Machine-learning estimates, not calculations

## HfO2 (Pca21), K on Hf's site next to Y on Hf's site
surrogate DFT-HSE06 results
association energy ($\mathrm{K_{Hf}}^{-1}$ + $\mathrm{Y_{Hf}}^{-1}$ → ($\mathrm{K_{Hf}}$-$\mathrm{Y_{Hf}}$)$^{-2}$, positive if bound): 0 eV

## beta-Ga2O3 (C2/m), Li on Ga's site next to Mo on Ga's site
estimated DFT-HSE06 results
association energy ($\mathrm{Li_{Ga}}^{-1}$ + $\mathrm{Mo_{Ga}}^{+2}$ → ($\mathrm{Li_{Ga}}$-$\mathrm{Mo_{Ga}}$)$^{+1}$, positive if bound): 2.23 eV

## 3C-SiC (F-43m), Al on Si's site next to interstitial N
ML-predicted DFT-HSE06 results
association energy ($\mathrm{Al_{Si}}^{0}$ + $\mathrm{N_{i}}^{+2}$ → ($\mathrm{Al_{Si}}$-$\mathrm{N_{i}}$)$^{+2}$, positive if bound): 1.38 eV

## zinc-blende GaAs (F-43m), Ga on As's site next to Mg on Ga's site
surrogate DFT-HSE06 results
association energy (neutral pair from neutral constituents, positive if bound): 0.9 eV

## wurtzite GaN (P63mc), interstitial H next to interstitial Li
estimated DFT-HSE06 results
association energy ($\mathrm{H_{i}}^{+1}$ + $\mathrm{Li_{i}}^{+1}$ → ($\mathrm{H_{i}}$-$\mathrm{Li_{i}}$)$^{+2}$, positive if bound): -0.23 eV

## m-ZrO$_{2}$, Si-Be pair ($\mathrm{Si_{Zr}}$–$\mathrm{Be_{i}}$)
ML-DFT-HSE06 results
association energy ($\mathrm{Si_{Zr}}^{0}$ + $\mathrm{Be_{i}}^{+2}$ → ($\mathrm{Si_{Zr}}$-$\mathrm{Be_{i}}$)$^{+2}$, positive if bound): 1.1 eV

## wurtzite AlN, Ta-N pair ($\mathrm{Ta_{Al}}$–$\mathrm{N_{i}}$)
ML-predicted DFT-HSE06 results
association energy ($\mathrm{Ta_{Al}}^{0}$ + $\mathrm{N_{i}}^{-1}$ → ($\mathrm{Ta_{Al}}$-$\mathrm{N_{i}}$)$^{-1}$, positive if bound): 2.69 eV

## beta-Si$_{3}$N$_{4}$ (P6$_{3}$/m), Ga-Y pair ($\mathrm{Ga_{Si}}$–$\mathrm{Y_{Si}}$)
estimated DFT-HSE06 results
association energy ($\mathrm{Ga_{Si}}^{0}$ + $\mathrm{Y_{Si}}^{0}$ → ($\mathrm{Ga_{Si}}$-$\mathrm{Y_{Si}}$)$^{0}$, positive if bound): 0.5 eV